Neural-network predictions for possibly hypothetical materials (not first-principles results):

At the ML-r2SCAN level, a (20-1) slab of Mg₁₆HfSn₇O₃₂ (No. 12) shows an ionization potential of 6.11 eV.
According to ML-r2SCAN, a (0001) slab of ScHf (No. 187) has a work function of 3.91 eV.